Task: estimate the ML-r2SCAN+U result for V2OF4 (C2/c, #15).
Answer: G 40.9 GPa

Task: estimate the ML-DFT (r2SCAN) result for Ba2RhPd (P21/m, #11).
Answer: G 13.1 GPa